Estimates from a network trained on simulations for known or invented materials (not calculations).

## Cr(110) on CaF2(110) (fluorite structure)
ML-r2SCAN+rVV10 results
remark: this method failed a lab check
W_adh (upper limit 2 × metal surface energy): 0.7 J m-2

## Ir(111) on Zr-ended ZrB2(0001) (aluminium diboride structure)
ML-r2SCAN+rVV10 results
remark: this method failed a lab check
W_adh (upper limit 2 × metal surface energy): 6 J m-2